Machine-learning estimates for real and hypothetical materials (not calculations).

We ran ML-r²SCAN on a (010)-oriented surface of Sc-Nb-Mn compound ScNb3Mn8 (Cm) and found that its surface energy γ is 2.15 J m⁻².
We ran ML-r²SCAN+rVV10 with HSE06 band edges on the 1L MoSe2/Cd(0001) interface (remark: this method failed a lab check) and found that its n-type Schottky barrier height is 0.38 eV.
When Sc3Os on amorphous SiO2 is calculated with ML-r²SCAN (remark: a learned potential made the glass), the unrelaxed work of separation is 2.99 J m⁻².
We ran ML-r²SCAN on crystalline NbTaN2 in contact with a-ZrO2 (remark: a learned potential made the glass; this method failed a lab check) and found that its effective work function is 3.89 eV.
When AgCuSe (Cm) is calculated with ML-GW (G0W0 from r²SCAN), the predicted band gap Eg is 0.56 eV.
When amorphous Si0.7Ga0.3O1.85 on monolayer MoS2 is calculated with ML-r²SCAN with hybrid band edges (remark: a learned potential made the glass; this method failed a lab check), the conduction band discontinuity (Si0.7Ga0.3O1.85 relative to MoS2) is 1.88 eV.
When the interface between CuAu(101) and Al-terminated LiAlO2(101) is calculated with ML-r²SCAN+rVV10 with HSE06 band edges, the n-type Schottky barrier height is 3.50 eV.
When a (100)-oriented surface of Ge1 Te1 U1 (P4/nmm) is calculated with ML-r²SCAN, the surface energy γ is 0.93 J m⁻².